Provenance: each value below was estimated by a machine-learned model emulating the named method, and none was calculated or measured. Some random noise has been added.

The association energy (energy released on pairing, with all species neutral) obtained with ML-HSE06 for the first-neighbour pair formed by Cd at a site normally held by In and the Au interstitial in In0.5Ga0.5As, with In and Ga in alternate (001) planes (the real alloy is mostly random) is about 0.7 eV.
The ML-HSE06 number for the neutral-pair binding energy (positive when the pair is more stable than its separate neutral parts) of the first-neighbour pair formed by Zr on the Ga sublattice and interstitial W in GaP is 1.1 eV.
For Ru on the Sn sublattice and Ti at a site normally held by Sn on neighbouring sites in SnO2 (remark: all defects neutral), the ML-HSE06 binding energy is 0.35 eV.
Using ML-HSE06, we find that the defect-defect binding energy for substitutional Ca on the Mo site adjacent to C on the Se sublattice in monolayer MoSe2 (remark: all defects neutral) is 0.9 eV.
